Machine-learning estimates, not calculations

Calculations on HfB2(0001) on Ta2C(01-11) with estimated r2SCAN+rVV10 yield a work of separation of 5.05 J/m^2.